Surrogate-model predictions

Q: What does estimated HSE06 give for a nearest-neighbor pair of a Sr atom occupying a B site and B on the N site in h-BN (P63/mmc)?
A: The binding energy of the pair in charge state 0 is 2.63 eV.

Q: What does ML-estimated HSE06 give for one P atom in place of a host O atom immediately neighbouring a single C atom replacing In in bixbyite In2O3?
A: The energy gain upon C_In(+1) + P_O(+5) → C_In–P_O(+6) is 1.36 eV.

Task: estimate the surrogate HSE06 result for a single Zn atom replacing C next to interstitial Cu in diamond (C).
Answer: complex binding energy, Zn_C(-1) + Cu_i(+1) → Zn_C–Cu_i(0) 2.84 eV

Q: What does ML-HSE06 give for a N atom occupying a S site next to a vacant S site in bulk 2H-MoS2?
A: The binding energy (positive if they attract) (Fermi level at the conduction band's bottom) is -0.1 eV.

Q: What does ML-predicted HSE06 give for a complex of carbon replacing a hafnium atom and a Lu_Hf substitution in HfO2 (Pca21)?
A: The charge-conserving binding energy for C_Hf(-4) + Lu_Hf(-1) → C_Hf–Lu_Hf(-5) is -0.16 eV.

Q: What does ML-estimated HSE06 give for a nearest-neighbor pair of Se substituting for N and substitutional S on the N sublattice in wurtzite GaN?
A: The pair binding energy at total charge +2 is -0.46 eV.

Task: estimate the ML-HSE06 result for the nearest-neighbour pair of Ta at a site normally held by Hf and the W_Hf substitutional defect in HfZrO4 (Pc) (an ordered alloy).
Answer: binding energy for all-neutral constituents 0.22 eV

Task: estimate the estimated HSE06 result for the nearest-neighbour configuration of Mn at an interstitial site and Ta on the W sublattice in bulk 2H-WSe2.
Answer: energy gain upon Ta_W(-1) + Mn_i(+1) → Ta_W–Mn_i(0) 0.6 eV

Task: estimate the surrogate HSE06 result for the As_N-B_Al pair in w-AlN.
Answer: association energy for As_N(+2) + B_Al(0) → As_N–B_Al(+2) 1.97 eV

Task: estimate the estimated HSE06 result for Mg occupying one Si site adjacent to substitutional B on the C site in 4H-SiC.
Answer: binding energy (positive if they attract) (B_C(-1) + Mg_Si(-1) → B_C–Mg_Si(-2)) 0.07 eV

Task: estimate the ML-estimated HSE06 result for a nearest-neighbor pair of interstitial lithium and germanium replacing an aluminum atom in θ-Al2O3.
Answer: pair binding energy for a Fermi level at the valence band's top -0.55 eV

Task: estimate the estimated HSE06 result for a complex of Na on the Ce site and an extra, interstitial H atom in fluorite CeO2.
Answer: complex binding energy for total charge 0 0.82 eV